Estimates for ideal, clean interfaces

Compound & Theory & Remark & Work of separation [J/m^2] \\
\hline
Pt(111) on N-ended TaN(10−12) (tungsten carbide structure) & estimated r2SCAN+rVV10 & this method has passed no lab check, and failed one on pairs that react & 2.54 \\
orthorhombic Ru$_2$Si (100) grown on tetragonal FePt (101) & estimated r2SCAN+rVV10 & - & 3.69 \\
face-centered cubic Al (110) grown on cubic Ge (100) & estimated r2SCAN+rVV10 & this method failed a lab check: work of separation & 2.14 \\
hexagonal Mo$_2$GaC (0001) grown on tetragonal Cu$_2$HgSiTe$_4$ (103) & estimated r2SCAN+rVV10 & this method failed a lab check: work of separation & 2.94 \\
InSe (0001) [P$\bar{6}$m2] grown on cubic BaF$_2$ (111) & estimated r2SCAN+rVV10 & - & 0.22 \\
P4/mmm PdHg(111) on R-3m Bi4Te3(10-14) & estimated r2SCAN+rVV10 & this method failed a lab check: work of separation & 1.6 \\
interface between Pt (001) and NbB (010) & estimated r2SCAN+rVV10 & this method has passed no lab check, and failed one on pairs that react & 5.64 \\
NaCl-type TbAs (100) grown on orthorhombic BaPd (010) & estimated r2SCAN+rVV10 & - & 1.01 \\
α-Ti$_3$SiC$_2$ (0001) grown on rutile-type RuO$_2$ (101) & estimated r2SCAN+rVV10 & - & 5.64 \\
P63/mmc TaS2(0001) on P6222 NbSi2(0001) & estimated r2SCAN+rVV10 & - & 1.56 \\
orthorhombic Y$_4$C$_5$ (010) grown on hexagonal Tm (0001) & estimated r2SCAN+rVV10 & - & 3.01 \\
hexagonal NiSb (10$\bar{1}$0) grown on tetragonal MnPd (001) & estimated r2SCAN+rVV10 & - & 2.59 \\
interface between Re (0001) and Ta-terminated Ta$_2$AlC (0001) & estimated r2SCAN+rVV10 & this method has passed no lab check, and failed one on pairs that react & 5.6 \\
trigonal CaMg$_2$N$_2$ (0001) grown on P-AuBr (001) & estimated r2SCAN+rVV10 & - & 0.43 \\
CrVO4-type InVO$_4$ (011) grown on monoclinic Gd$_3$BiO$_3$ (20$\bar{1}$) & estimated r2SCAN+rVV10 & - & 2.35 \\
cubic ScAs (100) grown on cubic Ca (100) & estimated r2SCAN+rVV10 & - & 1.33 \\
fluorite-type PtIn$_2$ (110) grown on hexagonal La (0001) & estimated r2SCAN+rVV10 & - & 2.46 \\
Imm2 Cu2SnTe3(121) on Pm-3m YB6(111) & estimated r2SCAN+rVV10 & - & 0.83 \\
P63/mmc Cd(0001) on P4/mmm TlAlF4(001) & estimated r2SCAN+rVV10 & this method failed a lab check: work of separation & 0.24 \\
hexagonal TaB$_2$ (10$\bar{1}$1) grown on tetragonal TiAl (001) & estimated r2SCAN+rVV10 & - & 4.77 \\
tetragonal TaP (103) grown on cubic BaF$_2$ (111) & estimated r2SCAN+rVV10 & this method failed a lab check: work of separation & 0.7 \\
cubic TiRu (110) grown on cubic Ca$_3$SnO (110) & estimated r2SCAN+rVV10 & this method failed a lab check: work of separation & 1.63 \\
NiAs-type RhTe (10$\bar{1}$0) grown on cubic K$_2$SiF$_6$ (110) & estimated r2SCAN+rVV10 & this method failed a lab check: work of separation & 0.21 \\
MgCu2-type YNi$_2$ (111) grown on hexagonal K$_3$As (0001) & estimated r2SCAN+rVV10 & this method failed a lab check: work of separation & 1 \\
cubic NiMnSb (100) grown on tetragonal HfH$_2$ (101) & estimated r2SCAN+rVV10 & - & 2.59 \\
rutile-type IrO$_2$ (101) grown on hexagonal Mo$_2$GaC (0001) & estimated r2SCAN+rVV10 & - & 5.1 \\
P63/mmc Ti2InN(0001) on P63mc CdBr2(0001) [4H polytype] & estimated r2SCAN+rVV10 & this method failed a lab check: work of separation & 1.79 \\
Fm-3m Al(110) on R-3m Cs2O(0001) & estimated r2SCAN+rVV10 & this method failed a lab check: work of separation & 0.35 \\
3C-Ag (100) grown on orthorhombic OsP$_2$ (101) & estimated r2SCAN+rVV10 & this method failed a lab check: work of separation & 2.03 \\
A15 Nb$_3$Te (110) grown on hexagonal YB$_2$ (10$\bar{1}$1) & estimated r2SCAN+rVV10 & - & 3.82 \\
Pm-3m YbHg(110) on P6/mmm YGa2(0001) & estimated r2SCAN+rVV10 & - & 2.15 \\
tetragonal FePt (001) grown on hexagonal ZrNi$_3$ (10$\bar{1}$1) & estimated r2SCAN+rVV10 & - & 5.02 \\